## orthorhombic Pd3Te2(010)/triclinic In4Sn3O12(100) interface
ML-r2SCAN+rVV10 with HSE06 band edges results
remark: this method failed a lab check
electron barrier: -0.11 eV

## Pm-3m ZrRu(100) on Fm-3m Xe(110)
ML-r2SCAN+rVV10 with HSE06 band edges results
remark: this method failed a lab check
electron barrier: 2.18 eV

## fcc Ag(111)/orthorhombic ZnSiN2(120) interface
ML-r2SCAN+rVV10 with HSE06 band edges results
remark: this method failed a lab check
electron barrier: 2.63 eV

## fluorite-type PrH2(110)/rhombohedral GeTe(11-20) interface
ML-r2SCAN+rVV10 with HSE06 band edges results
remark: this method failed a lab check; 4f levels left out
electron barrier: 0.28 eV

## hexagonal Nb4AlC3(0001)/zircon-type HfSiO4(101) interface
ML-r2SCAN+rVV10 with HSE06 band edges results
remark: this method failed a lab check
electron barrier: 2.82 eV

## Fm-3m Ag(111) on Fm-3m SrF2(111)
ML-r2SCAN+rVV10 with HSE06 band edges results
remark: this method failed a lab check
electron barrier: 3.46 eV

## fcc Ag(111)/SnSe(100) [Pnma] interface
ML-r2SCAN+rVV10 with HSE06 band edges results
remark: this method failed a lab check
electron barrier: 0.24 eV

## cubic ScPt(111)/orthorhombic LaYO3(100) interface
ML-r2SCAN+rVV10 with HSE06 band edges results
remark: this method failed a lab check
electron barrier: 2.51 eV

## P213 RhSi(100) on C2/m As2Te3(001)
ML-r2SCAN+rVV10 with HSE06 band edges results
remark: this method failed a lab check
electron barrier: 0.25 eV

## P63/mmc Cr2AlC(0001) on Pca21 ZrO2(110)
ML-r2SCAN+rVV10 with HSE06 band edges results
remark: this method failed a lab check
electron barrier: 1.39 eV

## bcc Ta(110)/tetragonal CuAlS2(101) interface
ML-r2SCAN+rVV10 with HSE06 band edges results
remark: this method failed a lab check
electron barrier: 1.39 eV

## monoclinic Ta2Se3(10-1)/orthorhombic ScAlO3(110) interface, fit 3
ML-r2SCAN+rVV10 with HSE06 band edges results
remark: this method failed a lab check
electron barrier: 3.12 eV